Approximate values from a learned model for real and hypothetical materials (not simulated directly)

Calculations on YHfGa4 in Cmcm with ML-r2SCAN meta-GGA yield an rms band velocity at the Fermi level of 5.91 ×10⁵ m/s.
With ML-r2SCAN meta-GGA, we obtain for Sr2Ca9Zr5Sc6Pd12 in P4/mmm an rms band velocity at the Fermi level of 2.50 ×10⁵ m/s.
Calculations on IrCu5Ga2 in Pbam with ML-r2SCAN meta-GGA yield an rms band velocity at the Fermi level of 5.93 ×10⁵ m/s.
With ML-r2SCAN meta-GGA, we obtain for SrCaAl2SiGe in P63/mmc an rms band velocity at the Fermi level of 5.17 ×10⁵ m/s.
Calculations on La2MgCu in P4mm with ML-r2SCAN meta-GGA yield an rms band velocity at the Fermi level of 4.19 ×10⁵ m/s.
With ML-r2SCAN meta-GGA, we obtain for Y6RhAs2Se3 in C2/m an rms band velocity at the Fermi level of 3.26 ×10⁵ m/s.
With ML-r2SCAN meta-GGA, we obtain for ScPd5Au2 in Pbam an rms band velocity at the Fermi level of 5.52 ×10⁵ m/s.
Calculations on In2VFe3 in P63/mmc with ML-r2SCAN meta-GGA yield an rms band velocity at the Fermi level of 2.86 ×10⁵ m/s.